Estimates, from a fitted model

# ML-estimated band-gap energy [eV]; ML-estimated formation enthalpy [eV/atom]; ML-estimated low-frequency dielectric constant
TbBiGe2O8 is 2.9, -2.08, 13.2
NaKMgS2 is 3.9, -1.52, 9.0
Bi2Te1.3S1.7 is 0.28, -0.25, 86
NaInSe0.51S1.49 is 2.9, -1.05, 14.7
Nb0.72Zr0.28N0.5O1.5 is 2.2, -2.64, 34.0
Na4Mg0.8Cd0.2P2 is 1.6, -0.56, 10.6
Ga2TiGeS6 is 1.6, -0.93, 21.2
Ge0.31Sn0.69S is 1.3, -0.49, 26.2
CdInAsS is 1.1, -0.51, 11.9
O0.2S0.8I is 2.0, -0.12, 6.7
Cs2SnBr0.04Cl5.96 is 4.6, -1.80, 6.1
ZnSe0.99S0.01 (No. 216) is 2.7, -0.86, 9.0
Na0.95SrLi0.05TeF is 3.6, -2.47, 10.3
Sr0.7Ca0.3O is 5.9, -3.14, 14.5
Li0.2Cu0.8AlSe2 is 2.6, -0.89, 8.5
La0.51Bi1.49S3 (No. 12) is 1.0, -0.83, 58
K0.7Bi1.3O3 is 1.4, -1.30, 17.1
In4Ti3Cl12 is 2.0, -1.51, 13.5
Cd4Sb2O3 is 0.72, -0.85, 24.0
Ga0.97B0.03N is 3.4, -0.73, 10.0
Nb0.9P0.1NO is 2.2, -1.89, 27.4
BeH4N2 is 5.7, -0.52, 4.68
RbY(Te2O5)2 is 3.6, -1.74, 19.4
Ca0.15Sr0.85SmCoO4 is 1.8, -2.78, 19.2
Sr2ZnCu2S2Se0.6O1.4 is 2.4, -1.59, 16.9
Tl2Ti2O7 (No. 227) is 2.6, -2.14, 62
Cd0.7Zn0.3Se is 1.9, -0.76, 9.5
KRb2NbS4 is 3.1, -1.39, 7.9
Ge0.15P2Si0.85 is 1.7, -0.25, 13.8
DyFe0.25Al0.75O3 (No. 62) is 3.0, -3.48, 17.5
FeSbO2Cl is 2.1, -1.39, 13.2
Ba0.3Sr0.7Ce2MnS5 is 1.6, -2.12, 21.9